Task: estimate the ML-r2SCAN+rVV10 result for Rb2KAuO2 in Pnnm.
Answer: cohesive energy Ec 3.21 eV atom⁻¹

Task: estimate the ML-r2SCAN meta-GGA result for Cr2Pd4Ni3 in C2/m.
Answer: cohesive energy Ec 4.17 eV atom⁻¹

Task: estimate the ML-r2SCAN meta-GGA result for YNi2In2Si in P6/mmm.
Answer: cohesive energy Ec 4.21 eV atom⁻¹

Task: estimate the ML-r2SCAN meta-GGA result for KAsH2 in Pmmn.
Answer: cohesive energy Ec 2.41 eV atom⁻¹

Task: estimate the ML-r2SCAN meta-GGA result for Ca4Zn5In in I4mm.
Answer: cohesive energy Ec 2.08 eV atom⁻¹

Task: estimate the ML-r2SCAN meta-GGA result for LaZr2Zn11In4 in R-3m.
Answer: cohesive energy Ec 2.51 eV atom⁻¹

Task: estimate the ML-r2SCAN meta-GGA result for Mg6RhPd in I4/mmm.
Answer: cohesive energy Ec 2.79 eV atom⁻¹

Q: What does ML-r2SCAN meta-GGA give for lutetium orthosilicate in C2/c?
A: The cohesive energy Ec is 7.03 eV atom⁻¹.

Q: What does ML-r2SCAN meta-GGA give for Li4MoO4 in P-1?
A: The cohesive energy Ec is 4.70 eV atom⁻¹.

Task: estimate the ML-r2SCAN meta-GGA result for Zr6NiZn2 in P-62m.
Answer: cohesive energy Ec 4.88 eV atom⁻¹

Task: estimate the ML-r2SCAN meta-GGA result for Ni2Cu3Co3 in P21/m.
Answer: cohesive energy Ec 4.37 eV atom⁻¹

Task: estimate the ML-r2SCAN meta-GGA result for TiPtGe in R3m.
Answer: cohesive energy Ec 5.63 eV atom⁻¹